Machine-learning estimates, not calculations

cubic RuAl (100) on tetragonal SnO2 (101) was studied in estimated r²SCAN+rVV10 (remark: this method failed a lab check: work of separation), where its ideal work of separation equals 3.22 J m⁻².

Within estimated r²SCAN+rVV10, cubic Co2FeAl (100) on cubic NaBr (100) (remark: this method failed a lab check: work of separation) is found to have an ideal work of separation of 0.7 J m⁻².